Estimates, from a fitted model

# ML-estimated Debye temperature [kelvin]; ML-estimated volume per atom [Å³]; ML-estimated highest zone-center phonon frequency [cm⁻¹]; ML-estimated thermal conductivity λ [W/(m K)]
TiSb3 = 273 23 240 7.0
LiAl2Au = 331 15.3 380 47.3
Co0.86As0.2Te0.8 = 228 19.2 290 4.79
Fe2SrS3 = 269 21 400 2.05
Yb2Ti2Sr2OF2 = 256 21 370 1.54
SrLi4Sb2 = 309 23 370 2.71
MnP3Rh6 = 331 13.6 430 10.4
NbMoTiV = 342 16.1 300 25.0
Sr3Sc2Ge3O12 = 520 13.2 830 3.50
Mn0.94Pb0.06Te2 = 201 28 190 1.49
Y5Nb3B2C2 = 378 18.3 720 7.9
H4Te = 143 16.9 2900 3.68
ZrTiNbHfEr = 211 22 230 12.4
SrNi4B = 361 13.3 470 25.4
LuGePd2 = 237 17.0 200 9.9
Ir0.551Cr0.029Rh0.36Se2 = 235 19.0 270 3.11
Hf2.7Ni2Si0.3 (P4_2/mnm, tetragonal) = 291 16.4 320 11.0
SiAl8Rh4 = 459 14.6 430 20.0
Ta0.7391Nb0.0229Ga2 = 366 16.1 270 12.8
Al1.27Co0.73 = 586 13.2 420 20.6
AgCaN = 332 16.7 530 3.45
InCs3As2 (P2_1/c, monoclinic) = 119 41 210 0.61
BiGaNi2 (Fm-3m, cubic) = 200 15.6 220 18.4
PtNdP = 263 19.8 280 9.4
Ca0.98Fe4Sb11.98As0.1 = 294 22 250 1.71
Pb3ZnN = 134 23 320 7.1
MgLi3C2BrO6 = 423 12.4 1600 1.78
Ca3Mo2Ge3O12 = 503 12.2 800 4.41
SmAgNi4 = 334 14.7 290 27.0
Rh0.2Co0.8As = 376 13.8 310 9.7
ScPPt = 337 15.7 360 5.5
AgCuVO3.4Se0.6 = 283 13.2 840 0.82